Rough figures, taken from calculations and perturbed at random.

[approximate r²SCAN] The work of separation W_sep without relaxation for Cu3Co/SiO2 (remark: a learned potential made the glass) is about 0.48 J/m^2.
The value we adopt for the approximate HSE06 association energy for (C_Si–Ti_Si)⁴⁻ from C_Si²⁻ + Ti_Si²⁻ (energy released on pairing) of C on Si's site next to Ti on Si's site in beta-Si3N4 (P63/m) (remark: some electrons of C_Si–Ti_Si(-4) may be the host's own; C_Si–Ti_Si(-4) may not be converged) is about -0.24 eV.
According to approximate dielectric-dependent hybrid + SOC, the VBM of the first layer relative to the second layer for KTaO3/BaSnO3 on NdScO3(001) equals about 0.26 eV.
Here the VBM of the film relative to the substrate for P21/m Zn3Mo2O9(001) on Pm-3m K3OI(100) is given by approximate r2SCAN+rVV10 with HSE06 band edges as about -1.94 eV.
Next is gallium incorporated in the film on the silicon site surrounded by 7 titanium and 2 silicon atoms (site 8) in sample 15 of silicon contacted with amorphous Ti0.50Si0.50, where approximate r2SCAN (Ansatz, on VASP's structure, k points: 4) puts the segregation energy E_seg from the bulk at -0.51 eV.
The predicted (+/0) charge transition level above the VBM for a Si–Al defect pair (Si_Hf–Al_Hf) in ordered Hf0.5Zr0.5O2 (Pc, No. 7, an ordered alloy) (remark: the host may rearrange around Al_Hf–Si_Hf(+1)), using approximate PBE0, is about 0.9 eV.
Method: approximate HSE06; property: association energy for (Al_Zr–Ti_Hf)³⁻ from Al_Zr⁻ + Ti_Hf²⁻ (energy released on pairing); structure: a Ti–Al defect pair (Ti_Hf–Al_Zr) in ordered Hf0.5Zr0.5O2 (Pc, No. 7, an ordered alloy); value: about 0.30 eV.
The predicted (+/0) charge transition level below the CBM for a Zn–Ca defect pair (Zn_Ga–Ca_Ga) in beta-Ga2O3 (C2/m, No. 12) (remark: the host may rearrange around Ca_Ga–Zn_Ga(+1)), using approximate HSE06, is 3.9 eV.
The approximate r²SCAN prediction for the highest solute-jump saddle-point energy E_sp of Cr migration by the vacancy mechanism in Al (Fm-3m, fcc, on Al's site, paired with a vacancy of Al) (remark: The lowest form has the vacancy as far from the guest as the definition allows, so they may repel, and be kept together only by the definition) is 2.02 eV.
Note on Cd_Ga or Cd_In at the In0.25Ga0.75N/GaN(0001) interface (2.85×10¹⁴ per cm²) (remark: a nearly equal site gives another shift): energy of segregation to the interface from within In0.25Ga0.75N with approximate HSE06 is about 0.11 eV.
We report the approximate r2SCAN with HSE06 band edges p-type Schottky barrier for largely disordered LaW/Al2O3, interfacial oxygen 4.5 nm⁻² (remark: a learned potential made the glass; doubtful) as about 4.88 eV.
The approximate HSE06 association energy for neutral pair from neutral constituents (energy released on pairing) for an In–In defect pair (In_Ge–In_Ge) in Ge is -0.06 eV.
